Task: estimate the ML-r2SCAN, from the Fermi surface result for orthorhombic TaMn16Ga3Ir4 in Cmmm.
Answer: mean plasma frequency 2.2 eV